Surrogate-model predictions

Within ML-r²SCAN+rVV10, the Mg (10-11)/LiTa3O8 (110) interface (remark: this method failed a lab check: work of separation) is found to have a work of separation W_sep of 0.88 J/m^2.
the PtCoO2 (11-20)/FeCo (110) interface was studied in ML-r²SCAN+rVV10, where its work of separation W_sep equals 3.01 J/m^2.
the SrNb4O6 (001)/CuAl2 (110) interface was studied in ML-r²SCAN+rVV10, where its work of separation W_sep equals 1.53 J/m^2.
Si-ended Ti3SiC2 (0001) covered by Mo (110) was studied in ML-r²SCAN+rVV10 (remark: this method has passed no lab check, and failed one on pairs that react), where its work of separation W_sep equals 4.69 J/m^2.
Within ML-r²SCAN+rVV10, P63/mmc Ta2GaC(0001) on P63mc AlN(0001)B (remark: this method failed a lab check: work of separation) is found to have a work of separation W_sep of 4.29 J/m^2.
Immm Ti3B4(001) on Fd-3m LaPt2(110) was studied in ML-r²SCAN+rVV10, where its work of separation W_sep equals 3.32 J/m^2.
the In (110)/Ti2AlN (0001) interface was studied in ML-r²SCAN+rVV10, where its work of separation W_sep equals 2.98 J/m^2.
Within ML-r²SCAN+rVV10, the ErMg (111)/CuAlSe2 (101) interface (remark: this method failed a lab check: work of separation) is found to have a work of separation W_sep of 2.32 J/m^2.